crystal & symmetry & functional & remark & result \\
\hline
ML ZrNCl contacted by graphite & - & ML-r2SCAN+rVV10 with HSE06 band edges & this method failed a lab check & electron injection barrier 0.2 eV \\
tetragonal Pt$_2$Si (100) on monoclinic ZrSe$_3$ (001) & - & ML-r2SCAN+rVV10 with HSE06 band edges & this method failed a lab check & electron injection barrier 0.2 eV \\
monolayer h-BN on Pd(110) & - & ML-r2SCAN+rVV10 with HSE06 band edges & this method failed a lab check & electron injection barrier 2.7 eV \\
La$_2$ZrIr$_4$Ge$_3$ & P-4m2, no. 115 & ML-r2SCAN & - & modulus of elasticity in shear 55 GPa \\